KRb3Na2In2F12 [P-1] was studied in ML-r²SCAN + spin-orbit coupling, where its spin splitting of the valence band equals 0.0 meV. Within ML-r²SCAN + spin-orbit coupling, In2SiTeS2 [C2/m] is found to have a spin splitting of the valence band of 0.0 meV. Within ML-r²SCAN + spin-orbit coupling, LiAg2AsTeS3 [Pmn21] is found to have a spin splitting of the valence band of 3.5 meV. Li2BeSiS4 [Pc] was studied in ML-r²SCAN + spin-orbit coupling, where its spin splitting of the valence band equals 0.0 meV. Within ML-r²SCAN + spin-orbit coupling, GePN3 [P-1] is found to have a spin splitting of the valence band of 0.0 meV. Within ML-r²SCAN + spin-orbit coupling, Cs4Hf2TeSO12 [R-3] is found to have a spin splitting of the valence band of 0.0 meV. C14H12BBrN2O2 [C2/m] was studied in ML-r²SCAN + spin-orbit coupling, where its spin splitting of the valence band equals 0.0 meV. Within ML-r²SCAN + spin-orbit coupling, Bi2NiS4 [R32] is found to have a spin splitting of the valence band of 13.4 meV. Within ML-r²SCAN + spin-orbit coupling, Li4Ca(NH2)6 [Fdd2] is found to have a spin splitting of the valence band of 0.0 meV. Within ML-r²SCAN + spin-orbit coupling, BaSr3(O2)4 [Cmmm] is found to have a spin splitting of the valence band of 0.0 meV. CuCd2InS4 [Pmn21] was studied in ML-r²SCAN + spin-orbit coupling, where its spin splitting of the valence band equals 0.0 meV. C13H14Cl2P2Pb [P21/m] was studied in ML-r²SCAN + spin-orbit coupling, where its spin splitting of the valence band equals 0.0 meV. TiTaN3 [P-1] was studied in ML-r²SCAN + spin-orbit coupling, where its spin splitting of the valence band equals 0.0 meV. K10Na20Hg12O27 [P-1] was studied in ML-r²SCAN + spin-orbit coupling, where its spin splitting of the valence band equals 0.0 meV. Within ML-r²SCAN + spin-orbit coupling, SrTh2Te5 [P21/c] is found to have a spin splitting of the valence band of 0.0 meV. Within ML-r²SCAN + spin-orbit coupling, Ca3CdOP2 [P4/mmm] is found to have a spin splitting of the valence band of 0.0 meV.